Machine-learning estimates, not calculations

[ML-predicted r2SCAN+rVV10] Fd-3m Fe3O4(100) on Fm-3m Au(100): work of separation = 1.63 J/m²
[ML-predicted r2SCAN+rVV10] NiAl (110)/B-terminated AlB2 (0001) interface (remark: this method has passed no lab check, and failed one on pairs that react): work of separation = 3.17 J/m²
[ML-predicted r2SCAN+rVV10] Pt (111)/IrO2 (101) interface (remark: this method has passed no lab check, and failed one on pairs that react): work of separation = 2.15 J/m²
[ML-predicted r2SCAN+rVV10] tetragonal SrTiN2 (001) on top of cubic IrP3 (100): work of separation = 1.46 J/m²
[ML-predicted r2SCAN+rVV10] P63/mmc Be(10-10) on Pm-3m TiRu(111): work of separation = 5.15 J/m²
[ML-predicted r2SCAN+rVV10] monoclinic V2O5 (001) on top of monoclinic SrBiO3 (011): work of separation = 0.72 J/m²
[ML-predicted r2SCAN+rVV10] orthorhombic Cu2CdSiS4 (110) on top of orthorhombic Cu2MgSiSe4 (110): work of separation = 0.88 J/m²
[ML-predicted r2SCAN+rVV10] monoclinic TaSe3 (001) on top of tetragonal Bi2O2Te (103) (remark: this method failed a lab check: work of separation): work of separation = 0.45 J/m²
[ML-predicted r2SCAN+rVV10] Fddd TiGe2(010) on Fm-3m InTe(111): work of separation = 1.15 J/m²
[ML-predicted r2SCAN+rVV10] monoclinic NbTe2 (20-1) on top of monoclinic LaNbO4 (22-1) (remark: this method failed a lab check: work of separation): work of separation = 0.45 J/m²
[ML-predicted r2SCAN+rVV10] tetragonal In (101) on top of cubic GaAs (110) (remark: this method failed a lab check: work of separation): work of separation = 0.73 J/m²
[ML-predicted r2SCAN+rVV10] hexagonal Nb3Se4 (10-10) on top of cubic NiAl (110): work of separation = 1.43 J/m²
[ML-predicted r2SCAN+rVV10] P-6m2 NbN(10-11) on I4/mmm K2HgO2(001) (remark: this method failed a lab check: work of separation): work of separation = 3.51 J/m²
[ML-predicted r2SCAN+rVV10] Im-3m Cr(110) on Fd-3m ZnRh2O4(110) (remark: this method failed a lab check: work of separation): work of separation = 4.63 J/m²
[ML-predicted r2SCAN+rVV10] cubic VIr3 (100) on top of tetragonal ZrO2 (100) (remark: this method failed a lab check: work of separation): work of separation = 2.4 J/m²
[ML-predicted r2SCAN+rVV10] Fm-3m Mg2Si(110) on C2/m BaBiO3(111): work of separation = 3.09 J/m²